ML-r²SCAN gives AlS5Sr2Y (space group Cmc21) a C66 of 31.2 GPa.

ML-r²SCAN gives Al2Ti5W (space group I4/mmm) a C66 of 61.2 GPa.

ML-r²SCAN predicts that GePd2 (space group Pnma) has a C66 of 55.2 GPa.

ML-r2SCAN+U predicts that BaCaO8S2 (space group C2/m) has a C66 of 19.9 GPa.

ML-r²SCAN gives Au2YZn (space group P4/mmm) a C66 of 28.8 GPa.

ML-r²SCAN predicts that La2CuSi2Ag9Ir (space group C2/m) has a C66 of 29.8 GPa.

ML-r²SCAN gives BGa2O6Sc (space group C2/c) a C66 of 62.4 GPa.

ML-r2SCAN+rVV10 and r2SCAN gives Rb2TiMnSn2S7 (space group Fddd) a C66 of 14.4 GPa.